Estimated by a model fitted to DFT

formula, theory, remark, W_sep [J/m2]
Pm-3m Pd3Sn(100)/C2/m PaOBr3(10-1) junction, ML-r2SCAN+rVV10, this method failed a lab check: work of separation, 0.66
P6_3/mmc ZrNi3(10-10)/P4_2/mnm CrO2(101) junction, ML-r2SCAN+rVV10, -, 3.5
Immm Ti3B4(001) on Pmn21 Cu2ZnSiS4(110), ML-r2SCAN+rVV10, this method failed a lab check: work of separation, 1.75
P63/mmc Mg(10-10) on P63/mmc Ho(0001), ML-r2SCAN+rVV10, -, 1.92
Pnma Co2Si(100)/Pm-3m TbHg(110) junction, ML-r2SCAN+rVV10, -, 3.47
C2/m AlNbO4(001)/I4/mmm Sr2ZnN2(001) junction, ML-r2SCAN+rVV10, -, 0.83
C2/m TiO(001)/I4_1/amd HfSiO4(110) junction, ML-r2SCAN+rVV10, this method failed a lab check: work of separation, 1.8
Fm-3m Al(110)/Fm-3m TbAs(100) junction, ML-r2SCAN+rVV10, -, 1.15
P6/mmm CoSn(10-10) on R-3m KDyS2(10-14), ML-r2SCAN+rVV10, this method failed a lab check: work of separation, 1.08
P6_3/mmc Ti3SiC2(0001)/P6_3/mmc Ru(10-10) junction, ML-r2SCAN+rVV10, -, 5.61
I-42d MgSiAs2(001)/F-43m ZnSe(100) junction, ML-r2SCAN+rVV10, -, 2.22
I4/mmm In(101) on Fm-3m Pd(111), ML-r2SCAN+rVV10, -, 3.28